Machine-learning estimates, not calculations

## hcp Co, vacancy-mediated yttrium diffusion on the cobalt sublattice
ML-r2SCAN meta-GGA results
migration barrier: 1.23 eV

## wurtzite GaN, nearest-neighbor Br_N–Fe_Ga pair
estimated HSE06 hybrid DFT results
binding energy (isolated defects minus complex) for p-type limit, EF = Ev: 0.18 eV

## cubic BAs, nearest-neighbor Mg_B–W_B pair
surrogate HSE06 hybrid DFT results
binding energy (isolated defects minus complex) for n-type limit, EF = Ec: 0.15 eV

## beta-Si3N4 in P63/m, Al on Si's site next to Al on Si's site
ML-predicted HSE06 hybrid DFT results
binding energy (isolated defects minus complex) for neutral pair from neutral constituents: 0.31 eV

## 4H-SiC in P6₃mc, no. 186, nearest-neighbor N_C–Ru_Si pair
ML-predicted HSE06 hybrid DFT results
binding energy (isolated defects minus complex) for (N_C-Ru_Si)[+] from N_C[+] + Ru_Si[0]: 0.57 eV

## h-BN, nearest-neighbor O_N–Ta_B pair
ML-predicted HSE06 hybrid DFT results
remark: shallow levels aren't counted
ε(2+/3+) − Ev: 0.87 eV

## zincblende InP in F4̄3m, no. 216, nearest-neighbor As_In–La_In pair
ML-predicted HSE06 hybrid DFT results
binding energy (isolated defects minus complex) for (As_In-La_In)[+] from As_In[+] + La_In[0]: 0.26 eV

## rhombohedral perovskite LaAlO₃, nearest-neighbor Zn_Al–Fᵢ pair
ML-predicted HSE06 hybrid DFT results
binding energy (isolated defects minus complex) for (Zn_Al-Fᵢ)[−] from Zn_Al[−] + Fᵢ[0]: 0.35 eV